Estimates, from a fitted model

For each compound: ML-estimated band gap [eV]; ML-estimated bulk modulus [gigapascals]; ML-estimated volume per atom [Å³]; ML-estimated rigidity [GPa]
Sm0.75Y0.25NbO4 4.62, 159, 12.81, 59
BiOBr0.8F0.2 2.79, 49.7, 19.48, 24.7
Mg0.6Mn0.4GeN2 2.93, 159, 12.02, 81
In2Cd0.25Zn4.75Se8 2.11, 46.8, 24.8, 22.3
AgBiS1.4Se0.6 0.76, 57, 23.3, 18.8
K2GeBr6 2.48, 14.4, 31.3, 6.6
Pb0.95Mn0.05S 0.62, 52, 25.8, 27.8
Rb3La0.2Pr0.8Cl6 6.13, 16.2, 35.9, 7.4
Cs2ZnSi3S8 4.23, 20.9, 26.7, 11.4
Ba0.69Sr0.31O 4.39, 79, 19.80, 41.2
NaLa2Te5Ag3 1.19, 40.2, 29.6, 17.3
KBa3SrI9 4.67, 18.0, 42.9, 8.5
CeMoO4 1.77, 121, 13.56, 53
Fe2NdAs3O12 2.37, 93, 12.86, 45.5
Zn(YSe2)2 1.81, 62, 26.5, 24.1
V0.66W0.34Se2 (R3m, #160) 0.65, 47.8, 20.1, 25.9